Estimates, from a fitted model

Cl5Ge3 (ML-estimated shear modulus: 7.9 GPa)
TeBi2Zr; ML-estimated shear modulus G; 29.8 GPa